Estimated by a model fitted to DFT

ML-r²SCAN+rVV10 predicts that Ag(001) on ScPO4(100) (zircon structure) (remark: this method failed a lab check: a work of adhesion's change between two substrates) has a work of separation (WoS) of 0.59 J/m².